crystal, symmetry, functional, result
orthorhombic Cu2MgGeSe2S2, #42, ML-r²SCAN, energy-harvesting figure of merit FOM_max 0.39 GPa
orthorhombic GeSiP, #62, ML-r²SCAN, minimum lattice thermal conductivity κ_min 0.783 W/(m·K)
C12H12Br3Co2Sb, P-1, ML-r²SCAN+rVV10 shifted to the HSE06 gap, long-wavelength refractive-index anisotropy 0.130
triclinic C12H12Br3N2Sb, #2, ML-r²SCAN+rVV10 shifted to the HSE06 gap, refractive index n (λ = 589 nm) 2.03
hexagonal CoNiCu2, #187, ML-r²SCAN, solar absorptance of an opaque sample 28.8 %
tetragonal AlHfNP, #129, ML-r²SCAN+rVV10, net magnetization 0.000 μ_B/atom
monoclinic Sr8ZnGa2, #12, ML-r²SCAN, reflectance at the dip 51.0 %
triclinic CsPuBr2Cl6, #2, ML-r²SCAN+U, hole DOS mass m_dh 6.4 m0